Machine-learning estimates:

Formula; Symmetry; Theory; Effective mass of electrons [m0]
Gd₆IrO₁₂; R3̄, rhombohedral; ML-DFT-r2SCAN; 11
YZnS4; P21/m; ML-DFT-r2SCAN; 0.8
NH₄Gd₂HO₄; P2₁/c, monoclinic; ML-r²SCAN+rVV10; 4
RbAsO₃NH₃; P6₃, hexagonal; ML-DFT-r2SCAN; 0.5
CsRbPtS₂; Imm2, orthorhombic; ML-r²SCAN+rVV10; 1.0
BiKOS; C222₁, orthorhombic; ML-DFT-r2SCAN; 0.5
Si3O4; P2; ML-r²SCAN+rVV10; 1.0
Sr6Al2As3N3; F-43m; ML-DFT-r2SCAN; 0.27
Na₃Cr₂Ag₃O₈; P2₁2₁2₁, orthorhombic; ML-r²SCAN+U; 10
Ca₈Be₃MnSi₈O₂₈; P4̄, tetragonal; ML-r²SCAN+U; 0.5
Ca2LaBi5B4O18; P-1; ML-r²SCAN+rVV10; 2.4
PdW(PO4)2; P21/m; ML-r²SCAN+U; 3
Zn₅Ni₅W₁₀Se₁₆O₂₄; P2/c, monoclinic; ML-r²SCAN+U; 1.4
Y₂CoMnO₆; R3̄, rhombohedral; ML-r²SCAN+U; 2.2
CrSnF7; Cmme; ML-r²SCAN+U+rVV10; 1.5
LuMnAlO₄; Cm, monoclinic; ML-r²SCAN, without spin-orbit coupling, over all directions; 0.5
N12H18NiO4; P-1; ML-r²SCAN+rVV10; 11
CsBi(CO₃)₂; C2/c, monoclinic; ML-DFT-r2SCAN; 2.2
Ra₃HgSi₂O₈; P3̄m1, trigonal; ML-DFT-r2SCAN; 0.5
Pb₃SnTe₄; Cmmm, orthorhombic; ML-DFT-r2SCAN; 0.16
Fr₉Hg₆Au₂I₄F₁₅; P1̄, triclinic; ML-r²SCAN+rVV10; 0.9
ordered Cs₀.₆₂₅Rb₄.₃₇₅Te₃; Pmc2₁, orthorhombic; ML-r²SCAN+rVV10; 0.8
Sr₄Zr₄O₁₁; P1, triclinic; ML-DFT-r2SCAN; 1.0
palladium selenate (PdSeO₄); P1̄, triclinic; ML-DFT-r2SCAN; 2.7
cesium calcium fluoride (CsCaF₃); Pm3̄m, cubic; ML-DFT-r2SCAN; 0.5
Ba₂ZnNpCl₆; P2₁/c, monoclinic; ML-DFT-r2SCAN; 11
RbTbW2O8; P-3m1; ML-DFT-r2SCAN; 1.4
Mg2SiS3; Immm; ML-r²SCAN+U; 0.3
ordered Sc₂Se₂.₅S₀.₅; Immm, orthorhombic; ML-r²SCAN+rVV10; 0.4
TlHgRuCl₆; C2, monoclinic; ML-r²SCAN+rVV10; 11
Ag₂SrSnS₄; I4̄, tetragonal; ML-DFT-r2SCAN; 0.25
germanium monoselenide (GeSe); Pnma, orthorhombic; ML-r²SCAN+rVV10; 0.3